Surrogate-model predictions for materials that may not exist (not first-principles results).

| Formula | Symmetry | Method | B0 [GPa] |
|---|---|---|---|
| CaCsV | P4/nmm | ML-r2SCAN | 11.4 |
| Sr2MgMoO6 (strontium magnesium molybdate) | Pmma | ML-r²SCAN+rVV10 | 144 |
| Ag4Mn3O6Pd | C2/m | ML-r2SCAN | 135 |
| AtBrCr2Se2 | Pm | ML-r²SCAN+rVV10 | 31.3 |